Estimates, from a fitted model

Table. ML-estimated static dielectric constant ε(0).
Ho2Al2Bi2O9: 21
Li2Zn4SiP2O12: 8
Ca2B6H4O13: 7.0
YbScV6O18: 13
PbWO3.9S0.1: 31
La2PbCoO6 (space group P21/c, #14): 21
Ta3Ti3MnBi3S19: 53
CaSiP2 (space group I-42d, #122): 16